| Formula | Symmetry | System | Method | Result |
|---|---|---|---|---|
| Y4Ru3Ag | P4/mmm | (100) facet | ML-r²SCAN | electron work function 3.4 eV |
| Y2NiZn3Ge4 | P-4m2 | - | ML-r²SCAN | E_f -0.5 eV atom⁻¹ |